MgNi2Ir4Ru (P21/m) by ML-r²SCAN => Drude plasma energy ħΩ_p 3.88 eV
ZrAuInZn2 (Imm2) by ML-r²SCAN => Drude plasma energy ħΩ_p 4.53 eV
tetragonal Hf2Pd9Pt (P4/mmm, No. 123) by ML-r²SCAN => Drude plasma energy ħΩ_p 3.38 eV
hexagonal DyNiGa (P-62m, No. 189) by ML-r²SCAN => Drude plasma energy ħΩ_p 3.85 eV
orthorhombic LaNiGa (Pnma, No. 62) by ML-r²SCAN => Drude plasma energy ħΩ_p 2.54 eV
orthorhombic Sc2Nb4Ga3N3 (Cmc21, No. 36) by ML-r²SCAN => Drude plasma energy ħΩ_p 2.45 eV
cubic La10Sb3Te3 (Pm-3m, No. 221) by ML-r²SCAN+rVV10 => Drude plasma energy ħΩ_p 3.46 eV
monoclinic TaPt3Ni (Pm, No. 6) by ML-r²SCAN => Drude plasma energy ħΩ_p 2.96 eV
Ba2CrTiTe6 (P-3m1) by ML-r²SCAN+rVV10 => Drude plasma energy ħΩ_p 2.30 eV
tetragonal CaRu2As2 (I4/mmm, No. 139) by ML-r²SCAN => Drude plasma energy ħΩ_p 3.91 eV
cubic Sc2InCo2SnRu2 (F-43m, No. 216) by ML-r²SCAN => Drude plasma energy ħΩ_p 3.04 eV
Zr9VC7N (Amm2) by ML-r²SCAN => Drude plasma energy ħΩ_p 2.67 eV
tetragonal Ti3VRu2 (P4/mmm, No. 123) by ML-r²SCAN => Drude plasma energy ħΩ_p 3.19 eV
rhombohedral BaIn9Ga2 (R-3m, No. 166) by ML-r²SCAN => Drude plasma energy ħΩ_p 5.36 eV
orthorhombic LaFeIrIn5 (Imm2, No. 44) by ML-r²SCAN => Drude plasma energy ħΩ_p 2.63 eV
Ca9Ti10Zn9Bi3Sb2 (P63/m) by ML-r²SCAN => Drude plasma energy ħΩ_p 1.29 eV
tetragonal CaZr2Nb3 (P4/mmm, No. 123) by ML-r²SCAN => Drude plasma energy ħΩ_p 4.00 eV
YMg2PdAu4 (R-3m) by ML-r²SCAN => Drude plasma energy ħΩ_p 5.27 eV
cubic Ta6CuRu (Pm-3, No. 200) by ML-r²SCAN => Drude plasma energy ħΩ_p 3.68 eV
SrAgZnSn2 (I-4m2) by ML-r²SCAN => Drude plasma energy ħΩ_p 4.54 eV
hexagonal Y2Ir3Si (P63/mmc, No. 194) by ML-r²SCAN => Drude plasma energy ħΩ_p 3.38 eV
tetragonal ZrNbGe (I4/mmm, No. 139) by ML-r²SCAN => Drude plasma energy ħΩ_p 4.16 eV
tetragonal Ca4Au3As (I4/mmm, No. 139) by ML-r²SCAN => Drude plasma energy ħΩ_p 4.13 eV
monoclinic Ba6Al9FeIr8Ru (C2/m, No. 12) by ML-r²SCAN => Drude plasma energy ħΩ_p 2.07 eV